Calculated results with some random noise added

Calculations on C on O's site next to Zn on In's site in bixbyite In2O3 in Ia-3 with approximate HSE yield an E_b (positive if bound) for neutral pair from neutral constituents of 4.16 eV.
Calculations on F on O's site next to N on O's site in Si2N2O in Cmc21 with approximate HSE (remark: F_O–N_O(-2) has rearranged away from the named sites) yield an E_b (positive if bound) for Fermi level at the conduction band minimum of -0.33 eV.